Q: What does ML-r2SCAN give for a neutral Mg vacancy in magnesium beryllium nitride (Mg7Be16N15) in P-1 (magnesium chemical potential at its upper limit)?
A: The formation energy is 1.2 eV.

Task: estimate the ML-r2SCAN+rVV10 result for the SbI3 (01-12)/Zr2Ni (211) interface (remark: this method failed a lab check).
Answer: work of separation 2.3 J/m²

Q: What does ML-r2SCAN+rVV10 give for the Nb (110)/monolayer GaSe contact?
A: The unrelaxed work of separation is 3.7 J/m².

Q: What does ML-r2SCAN give for the (331) surface of Hf6Pd16Ga7 in Fm-3m?
A: The surface energy is 1.7 J/m2.

Q: What does ML-r2SCAN give for strontium gallium ruthenium oxide (Sr2Ga2RuO9) in P-1?
A: The formation energy is -2.0 eV/atom.

Q: What does ML-r2SCAN give for intermetallic La3Pd2AgCd3 in P-62m?
A: The plasma frequency is 3.4 eV.

Q: What does ML-r2SCAN give for Sc5Sn3 deposited on SiGe (110)?
A: The interface energy is -0.1 J/m².

Q: What does ML-r2SCAN+rVV10 give for C15H16N2 in P-1?
A: The formation energy is 0.0 eV/atom.

Q: What does ML-r2SCAN with HSE06's shift give for amorphous Si72Ti28 oxynitride with 57% N (remark: a learned potential made the glass; this method failed a lab check)?
A: The predicted Tauc gap is 3.4 eV.

Q: What does ML-r2SCAN give for the PtIr/a-SiO2 interface (remark: a learned potential made the glass)?
A: The unrelaxed work of separation is 0.4 J/m².

Task: estimate the ML-r2SCAN+rVV10 result for cesium selenide (Cs2Se2) in P-62m.
Answer: shear modulus 6 GPa

Q: What does ML-r2SCAN+U give for Fe/Nb site exchange in iron niobium sulfide (FeNbS4) in C2/m (charge: 0)?
A: The energy to exchange two nearby atoms is 1.1 eV.

Q: What does ML-r2SCAN give for intermetallic Zr3Pt2CuAu3 in P-62m?
A: The formation energy is -0.8 eV/atom.

Task: estimate the ML-r2SCAN+rVV10 with HSE06 band edges result for CaGa4O7 (100) covered by V2O5 (001).
Answer: valence offset (film less substrate) -1.6 eV

Task: estimate the ML-r2SCAN result for a (20-21)-oriented surface of SnBa2O3F2 in P31m.
Answer: surface energy 0.6 J/m2

Q: What does ML-r2SCAN+rVV10 give for double-layer Cr2C2S5 (remark: this method failed a lab check)?
A: The work of separation is 0.28 J/m².